# Approximate values from a learned model for known or invented materials (not first-principles results)

## Bi2ZnIrO6 (space group Fm-3m)
ML-DFT-r2SCAN results
average phonon frequency ⟨ω⟩: 279 cm⁻¹